Estimated by a model fitted to DFT

| formula | theory | remark | work of separation [J m-2] |
|---|---|---|---|
| InN(10-10) with a Pt(100) overlayer | ML-r2SCAN+rVV10 | this method failed a lab check: work of separation | 2.8 |